Machine-learning estimates, not calculations

formula	system	method	migration barrier [eV]
bixbyite yttrium oxide	interstitial hafnium diffusion, +4 charge state	estimated HSE	2.04
zinc-blende gallium phosphide	interstitial nitrogen diffusion, +1 charge state	estimated r²SCAN	1.48
tetragonal zirconia	interstitial nickel diffusion, neutral	surrogate r²SCAN	1.31
bixbyite scandium oxide	diffusion of scandium-site nickel via scandium vacancies, -4 charge state	ML-HSE	2.19